Surrogate-model predictions for materials that may not exist

We ran ML-r2SCAN on amorphous Mg77Y14La9 oxide (remark: a learned potential made the glass) and found that its formation energy is -2.9 eV/atom.
When amorphous Si27.4Sc8.7O56.3N7.7 is calculated with ML-r2SCAN (remark: a learned potential made the glass), the formation energy is -2.8 eV/atom.